Estimated by a model fitted to DFT

Crystal	Symmetry	Case	Theory	Remark	(1−/0) charge transition level below the CBM [eV]
monoclinic HfO2	P21/c	K on Hf's site next to Mg on Hf's site	estimated HSE06	shallow levels aren't counted	4.67